Task: estimate the ML-r²SCAN result for the La-Ag-Au compound La3AgAu (Cc).
Answer: ε2 at 5 eV excluding the intraband (Drude) term 5.4

Task: estimate the ML-r²SCAN with HSE06 band edges result for P_S in gudmundite (FeSbS) (remark: further charges may be stable).
Answer: (−/0) charge transition level below the CBM 0.7 eV